Output of a DFT surrogate for materials that may not exist (not calculations):

Ga15Zn2Mg25Ba4 (P-3) by ML-r2SCAN meta-GGA => root-mean-square Fermi velocity 4.6 ×10⁵ m/s